Surrogate-model predictions for real and hypothetical materials (not calculations):

With ML-r²SCAN, we obtain for Rb2CaCdF6 in P4/nbm (at 300 K) an isotopically pure κph of 1.3 W/(m K).
Calculations on lithium replacing magnesium in Mg2BaAs2 in #164 with ML-HSE (remark: further charges may be stable) yield a (0/−1) level relative to the valence band maximum of 0.1 eV.